These calculated values have been blurred a little, so none is exact.

At the approximate DFT (r2SCAN) level, the binding energy E_b ((F_O-Ti_Hf) (q = 0) formed from F_O (q = +1) + Ti_Hf (q = -1), energy cost of separating the pair) for the complex formed by F at the O position and Ti at the Hf position (FO–TiHf) in polar orthorhombic HfO₂ (Pca2₁) is 0.42 eV.
At the approximate DFT (r2SCAN) level, the binding energy E_b ((B_Ga-Nᵢ) (q = 0) formed from B_Ga (q = 0) + Nᵢ (q = 0), energy cost of separating the pair) for B on Ga's site next to interstitial N in wurtzite GaN (P63mc) is 1.64 eV.
The entry for the complex formed by C at the O position and Hf at the Zr position (CO–HfZr) in baddeleyite (ZrO₂) (remark: the host may rearrange around C_O(+4)) records the approximate hybrid DFT (HSE06) binding energy E_b ((C_O-Hf_Zr) (q = +4) formed from C_O (q = +4) + Hf_Zr (q = 0), energy cost of separating the pair) as -0.2 eV.
Our approximate hybrid DFT (HSE06) estimate of the binding energy E_b (E_F at the VBM, energy cost of separating the pair) for the complex formed by B at the C position and Be at the Si position (BC–BeSi) in 4H-SiC (remark: B_C–Be_Si(+3) can rearrange into a lower defect; B_C–Be_Si can rearrange into a lower defect) is about 2.86 eV.
Our approximate DFT (r2SCAN) estimate of the binding energy E_b ((Ge_Si-Oᵢ) (q = +1) formed from Ge_Si (q = 0) + Oᵢ (q = +1), energy cost of separating the pair) for the complex formed by Ge at the Si position and the O self-interstitial (Ge_Si–Oᵢ) in alpha-quartz SiO₂ (P3₂21) is 0.12 eV.
For the complex formed by N at the C position and Sc at the Si position (NC–ScSi) in 4H-SiC, the binding energy E_b (E_F at midgap, energy cost of separating the pair) at the approximate hybrid DFT (HSE06) level of theory is 1.48 eV.
The binding energy E_b ((v_O-Hᵢ) (q = +1) formed from v_O (q = +2) + Hᵢ (q = -1), energy cost of separating the pair) obtained with approximate PBE0 for the complex formed by an O vacancy defect and a H interstitial defect (v_O–Hᵢ) in cubic Y₂O₃ (Ia3̄) (remark: the atom fills the vacancy) is about 2.67 eV.
